# Properties predicted by machine learning

Calculations on Ag<sub>2</sub>CuGe<sub>2</sub>P<sub>6</sub>Si<sub>3</sub> (I-42m) with ML-r2SCAN meta-GGA yield a ΔE to next CB of 0.15 eV. With ML-r2SCAN meta-GGA, we obtain for As<sub>2</sub>Li<sub>3</sub>Se<sub>6</sub>Y (C2/m) a ΔE to next CB of 0.46 eV.